Machine-learning estimates, not calculations

I-42d SiO2(001)/P4/mbm RbAlF4(001) stack; ML-estimated r2SCAN+rVV10; ideal work of separation: 1.04 J/m^2
Im-3m Na(110)/P42/mnm V8N(100) stack; ML-estimated r2SCAN+rVV10; ideal work of separation: 1.34 J/m^2
P63/mmc TiSe(10-10) on Pnma GaO2H(100); ML-estimated r2SCAN+rVV10 (remark: this method failed a lab check: work of separation); ideal work of separation: 0.24 J/m^2
Cmcm TiSi2(021) on P63/mmc Co(10-10); ML-estimated r2SCAN+rVV10; ideal work of separation: 3.55 J/m^2
Pnma Sr2Sn(001)/I-42d CdSiAs2(110) stack; ML-estimated r2SCAN+rVV10; ideal work of separation: 1.13 J/m^2
P6/mmm TaB2(0001)/Fm-3m YH2(111) stack; ML-estimated r2SCAN+rVV10; ideal work of separation: 2.83 J/m^2
P21/c Pd7Se2(10-1)/Pnnm CrB4(101) stack; ML-estimated r2SCAN+rVV10; ideal work of separation: 3.09 J/m^2
F-43m ZnTe(111)A/P-62m CaAgAs(10-10) stack; ML-estimated r2SCAN+rVV10; ideal work of separation: 1 J/m^2
Cmcm FeAl6(111)/Fm-3m SrSe(100) stack; ML-estimated r2SCAN+rVV10 (remark: this method failed a lab check: work of separation); ideal work of separation: 0.56 J/m^2
Pm-3m Sc3InN(100)/P4/nmm ZrSiS(001) stack; ML-estimated r2SCAN+rVV10; ideal work of separation: 1.61 J/m^2
Pnma Ru4Si3(001)/R-3c LaCuO3(11-20) stack; ML-estimated r2SCAN+rVV10; ideal work of separation: 3.6 J/m^2
P4/mmm Ba2Nb5O9(001)/Pn-3m SiC2N4(100) stack; ML-estimated r2SCAN+rVV10 (remark: this method failed a lab check: work of separation); ideal work of separation: 1.71 J/m^2